ML-HSE06 gives C16H14N2O (space group P-1, no. 2) a predicted E_gap of 3.45 eV.

ML-HSE06 predicts that C6H3O2NCl2 (space group P-1) has a predicted E_gap of 3.02 eV.